Learned estimates of DFT results for real and hypothetical materials (not first-principles results):

With ML-r2SCAN meta-GGA, we obtain for Mg2TaV3O12 (Cc) (at 300 K) a lattice thermal diffusivity of 0.8 mm²/s. Calculations on Hf<sub>9</sub>In<sub>5</sub>S<sub>6</sub>N (Immm, #71) with ML-r2SCAN meta-GGA yield an elastic stiffness C11 of 162 GPa. Calculations on PdSn<sub>2</sub> (Fm-3m, #225) with ML-r2SCAN meta-GGA yield a D<sub>calc</sub> of 8.4 g/cm³. Calculations on CuMnSbS<sub>4</sub> (Imma, #74) with ML-r²SCAN+U yield a net magnetic moment μ of 0.45 μB/atom. Calculations on TeAuZn2 (P4/mmm) with ML-r2SCAN meta-GGA yield a net magnetic moment μ of 0.00 μB/atom. Calculations on Ba7Al4Zn3Sn3Se22 (P42/n) with ML-r²SCAN with spin–orbit coupling yield a r2SCAN gap with SOC of 1.8 eV. Calculations on Nb<sub>22</sub>Mo<sub>2</sub>C<sub>18</sub>N<sub>3</sub> (Pmn2<sub>1</sub>, #31) with ML-r2SCAN meta-GGA yield a bulk-to-shear modulus ratio of 1.6. Calculations on PtTe (0001) deposited on Cu<sub>2</sub>ZnSiS<sub>4</sub> (010) with ML-r²SCAN+rVV10 yield an interface dipole potential step ΔV of -0.1 eV.